ML estimates for known or invented materials (not simulated directly)

We ran ML-DFT-HSE06 on ZnMo2O7 (space group #5) and found that its estimated E_g (direct) is 4.46 eV.

When Sr2Al4InSn2F25 (space group #33) is calculated with ML-DFT-HSE06, the estimated E_g (direct) is 5.08 eV.

When KHg2GaO4 (space group #166) is calculated with ML-DFT-r2SCAN, the estimated E_g (direct) is 2.03 eV.

When Dy6Cd3W4S6O18 (space group #156) is calculated with ML-DFT-HSE06 (remark: 4f levels left out), the estimated E_g (direct) is 2.42 eV.

We ran ML-DFT-HSE06 on NaTlHfF6 (space group #19) and found that its estimated E_g (direct) is 6.79 eV.

When Mg2AlCr3S8 (space group R-3m) is calculated with ML-DFT-HSE06, the estimated E_g (direct) is 3.00 eV.

When Mn8H10FNO4 (space group C2) is calculated with ML-DFT-HSE06, the estimated E_g (direct) is 2.21 eV.

We ran ML-DFT-HSE06 on ScTl3SiSeO3 (space group #19) and found that its estimated E_g (direct) is 1.81 eV.

We ran ML-r2SCAN+U on LiRuO4 (space group #2) and found that its estimated E_g (direct) is 0.52 eV.

We ran ML-r2SCANh on GeN3 (space group #123) and found that its estimated E_g (direct) is 1.74 eV.

We ran ML-DFT-HSE06 on MnMo2O5 (space group #63) and found that its estimated E_g (direct) is 1.67 eV.

We ran ML-DFT-HSE06 on BaCu2SiS4 (space group #23) and found that its estimated E_g (direct) is 2.29 eV.

We ran ML-DFT-r2SCAN on NaSr4Mg4H17 (space group #12) and found that its estimated E_g (direct) is 3.61 eV.

We ran ML-DFT-HSE06 on C14H14B2CuN2O8Te4 (space group #2) and found that its estimated E_g (direct) is 2.66 eV.

We ran ML-r2SCAN+U on RhTlO3 (space group #161) and found that its estimated E_g (direct) is 0.47 eV.

When YVCrFeO8 (space group #22) is calculated with ML-DFT-HSE06, the estimated E_g (direct) is 2.17 eV.